Learned estimates of DFT results for known or invented materials.

When a-Ge2O3/ML MoS2 is calculated with ML-r²SCAN with hybrid band edges (remark: a learned potential made the glass; this method failed a lab check), the conduction band offset (insulator relative to the semiconductor) is 0.99 eV. We ran ML-r2SCAN on crystalline Zr3WN4/a-HfO2 (remark: a learned potential made the glass) and found that its work per unit area to separate the interface without relaxation is 1.77 J/m².